a trigonal Sm$_{2}$O$_{2}$S (01-11)/orthorhombic BaI$_{2}$ (101) junction was studied in ML-r²SCAN+rVV10 with HSE06 band edges (remark: 4f levels left out), where its VBO (Sm$_{2}$O$_{2}$S − BaI$_{2}$) equals 0.19 eV.
hexagonal Zr$_{3}$Al$_{3}$C$_{5}$ (0001) on an antifluorite K$_{2}$Te (111) substrate was studied in ML-r²SCAN+rVV10 with HSE06 band edges (remark: this method failed a lab check), where its E$_{c}$ − E$_{F}$ at the interface equals 0.21 eV.